Q: What does ML-DFT (r2SCAN) give for amorphous SiO2/HfO2 with an oxide layer of 75% Pa and 25% P (remark: a learned potential made the glass; this method failed a lab check; the HfO2 is largely crystalline)?
A: The threshold shift is -0.322 V.

Q: What does ML-DFT (r2SCAN) give for a-SiO₂/TmO_x/a-HfO₂ (remark: a learned potential made the glass; this method failed a lab check; the HfO2 is largely crystalline)?
A: The threshold shift is -0.244 V.

Q: What does ML-DFT (r2SCAN) give for amorphous SiO2/HfO2 with an oxide layer of 50% Ge and 50% Nb (remark: a learned potential made the glass; this method failed a lab check; the HfO2 is largely crystalline)?
A: The threshold shift is -0.155 V.

Task: estimate the ML-DFT (r2SCAN) result for an amorphous SiO₂/HfO₂ stack with an oxide layer whose cations are 75% scandium and 25% lutetium (remark: a learned potential made the glass; this method failed a lab check; the HfO2 is largely crystalline).
Answer: threshold shift -0.145 V